Machine-learning estimates, not calculations

ML-estimated hybrid DFT (HSE06) gives a Nb dopant on a Hf site complexed with Fe at an interstitial site in monoclinic hafnium dioxide [P21/c] an association energy (neutral pair from neutral constituents, energy released on pairing) of 0.33 eV.
ML-estimated DFT (r2SCAN) predicts that migration of the Nb_Mg–V_Mg pair in rock-salt magnesia (charge state -1) has a migration barrier of 3.16 eV.
ML-hybrid DFT (HSE06) predicts that a N substitutional complexed with Na at an interstitial site in diamond cubic elemental silicon has an association energy (n-type limit, EF = Ec, energy released on pairing) of 1.16 eV.
ML-estimated hybrid DFT (HSE06) gives C migration by the interstitial mechanism in Ga2O3 [C2/m] (β-phase, charge +2) a migration barrier of 1.31 eV.
ML-estimated DFT (r2SCAN) predicts that migration of the In_Zr–V_Zr pair in rock-salt zirconium mononitride has a migration barrier of 3.95 eV.
estimated hybrid DFT (HSE06) predicts that a Li dopant on a Be site complexed with a Zr dopant on a Be site in wurtzite beryllia [P63mc] (remark: shallow levels aren't counted) has a trap depth Ec − Et (0/-1) of 2.73 eV.
ML-predicted hybrid DFT (HSE06) predicts that a F dopant on an O site complexed with Co at an interstitial site in theta-aluminium oxide [C2/m] has an association energy (F_O• + Co_i•• → (F_O-Co_i)•••, energy released on pairing) of -1.17 eV.
surrogate hybrid DFT (HSE06) gives a Cl dopant on a N site complexed with an O dopant on a N site in w-aluminium nitride an association energy (Cl_N× + O_N′ → (Cl_N-O_N)′, energy released on pairing) of 0.89 eV.
ML-predicted hybrid DFT (HSE06) predicts that a Cl dopant on a C site complexed with an O dopant on a Si site in 3C-carborundum has an association energy (neutral pair from neutral constituents, energy released on pairing) of 2.9 eV.
estimated hybrid DFT (HSE06) gives migration of the Sb_Ge–V_Ge pair in diamond-cubic germanium (charge state -2) a migration barrier of 0.95 eV.
ML-estimated hybrid DFT (HSE06) predicts that S on O's site next to a vacancy of Zr in monoclinic ZrO2 [P21/c] (remark: shallow levels aren't counted) has a trap level Et − Ev (-2/-4) of 3.21 eV.
ML-estimated hybrid DFT (HSE06) gives a Sn dopant on a Ge site complexed with a Zn dopant on a Ge site in alpha-quartz germanium oxide [P3121] an association energy (Sn_Ge× + Zn_Ge′ → (Sn_Ge-Zn_Ge)′, energy released on pairing) of 0.26 eV.
estimated hybrid DFT (HSE06) gives H migration by the interstitial mechanism in In2O3 [Ia-3] (bixbyite, charge -1) a migration barrier of 1.42 eV.
estimated hybrid DFT (HSE06) predicts that a Ga dopant on a Si site complexed with a Mn dopant on a Ge site in zinc-blende SiGe (ordered mixed crystal) has an association energy (Ga_Si′ + Mn_Ge• → (Ga_Si-Mn_Ge)×, energy released on pairing) of 0.65 eV.
ML-predicted hybrid DFT (HSE06) predicts that a Se dopant on an O site complexed with a Si vacancy in alpha-quartz silicon dioxide [P3221] (remark: shallow levels aren't counted) has a trap level Et − Ev (0/-1) of 5.15 eV.
ML-estimated hybrid DFT (HSE06) predicts that a K dopant on a Si site complexed with a Mo dopant on a Hf site in tetragonal hafnium orthosilicate [I41/amd] (remark: shallow levels aren't counted) has a trap level Et − Ev (+2/+1) of 0.87 eV.
ML-estimated DFT (r2SCAN) gives diffusion of interstitial Al in diamond-cubic carbon (charge state 0) a migration barrier of 1.6 eV.
ML-hybrid DFT (HSE06) gives diffusion of interstitial Br in zircon-type ZrSiO4 (charge state +1) a migration barrier of 0.29 eV.
estimated hybrid DFT (HSE06) gives a Si vacancy complexed with Li at an interstitial site in β-trisilicon tetranitride [P63/m] (remark: shallow levels aren't counted) a trap level Et − Ev (-1/-2) of 2.04 eV.
ML-hybrid DFT (HSE06) predicts that a Sc dopant on a Ca site complexed with a Ta dopant on a Ca site in fluorite calcium difluoride has an association energy (Sc_Ca′ + Ta_Ca′′ → (Sc_Ca-Ta_Ca)′′′, energy released on pairing) of 0.35 eV.
ML-estimated hybrid DFT (HSE06) predicts that an As dopant on an O site complexed with Fe at an interstitial site in rhombohedral lanthanum aluminum oxide [R-3c] has an association energy (neutral pair from neutral constituents, energy released on pairing) of 2.22 eV.
ML-predicted hybrid DFT (HSE06) predicts that Cu on Zn's site next to interstitial Na in wurtzite ZnO [P63mc] has an association energy (neutral pair from neutral constituents, energy released on pairing) of 0.85 eV.
ML-estimated hybrid DFT (HSE06) predicts that a Se dopant on a S site complexed with a Si dopant on a Mo site in 2H-molybdenum(IV) sulfide [P63/mmc] (remark: shallow levels aren't counted) has a trap level Et − Ev (-1/-2) of 0.81 eV.
surrogate hybrid DFT (HSE06) gives Ga on O's site next to Nb on La's site in hexagonal La2O3 [P-3m1] an association energy (Ga_O′ + Nb_La• → (Ga_O-Nb_La)×, energy released on pairing) of 1.79 eV.
surrogate DFT (r2SCAN) gives migration of the Te_Si–V_Si pair in fluorite-type cobalt disilicide a migration barrier of 2.2 eV.
ML-estimated hybrid DFT (HSE06) predicts that a Lu dopant on a Hf site complexed with an O vacancy in monoclinic hafnium zirconate [Pc] (ordered mixed crystal) (remark: shallow levels aren't counted) has a trap level Et − Ev (0/-1) of 4.3 eV.
surrogate hybrid DFT (HSE06) predicts that an In dopant on a Ga site complexed with Co at an interstitial site in wurtzite gallium(III) nitride (remark: shallow levels aren't counted) has a trap level Et − Ev (+2/+1) of 1.32 eV.
ML-predicted hybrid DFT (HSE06) predicts that a C dopant on a Se site complexed with a Fe dopant on a Zn site in zinc-blende ZnSe has an association energy (C_Se′ + Fe_Zn× → (C_Se-Fe_Zn)′, energy released on pairing) of 0.55 eV.
ML-predicted hybrid DFT (HSE06) gives a Fe dopant on a Ga site complexed with an O dopant on an As site in ZB gallium(III) arsenide an association energy (Fe_Ga′ + O_As• → (Fe_Ga-O_As)×, energy released on pairing) of 0.94 eV.
surrogate hybrid DFT (HSE06) gives diffusion of interstitial Fe in orthorhombic disilicon dinitride oxide (charge state +1) a migration barrier of 0.41 eV.
surrogate hybrid DFT (HSE06) predicts that Hf on B's site next to Mg on B's site in BN [F-43m] (remark: shallow levels aren't counted) has a trap level Et − Ev (-1/-2) of 5.68 eV.